Output of a DFT surrogate for real and hypothetical materials (not calculations).

K2CaYbP2 (space group P-4m2) was studied in ML-r²SCAN+rVV10, where its mh* equals 41 m₀.
Within ML-r²SCAN, Be-doped Ni at 550 K is found to have a free energy of solute segregation to grain boundaries of -0.39 eV.
Within ML-r²SCAN+rVV10, Fm-3m LaTe(100) on Pmc21 AlGaN2(100) [wurtzite (11-20)] (remark: this method failed a lab check) is found to have a separation work of 1.31 J/m2.
A (010) slab of PbZn2SiN4 (space group Pmn21, #31) was studied in ML-r²SCAN, where its surface energy equals 1.13 J/m2.
Within ML-r²SCAN+rVV10 with HSE06 band edges, V_C in C4H4N2S2 (space group P21/c, #14) (remark: further charges may be stable) is found to have a charge-state transition level (+1/0) referenced to the VBM of 0.12 eV.
A neutral O vacancy in Mg2CrTeO6 (space group R3) (O-rich) was studied in ML-r²SCAN, where its defect formation enthalpy ΔHf equals 3.61 eV.
Within ML-r²SCAN, the a-SiO2/a-HfO2 interface with Ga–In oxide interlayer (cation ratio 50:50, total cation dose 10.9×10¹⁴ cm⁻²) (remark: a learned potential made the glass; this method failed a lab check; the HfO2 is largely crystalline) is found to have a shift in threshold voltage of -0.037 V.
amorphous 50.4Y2O3-42.5TiO2-7.1La2O3 (mol%) was studied in ML-r²SCAN+rVV10 (remark: a learned potential made the glass), where its tensile modulus equals 112 GPa.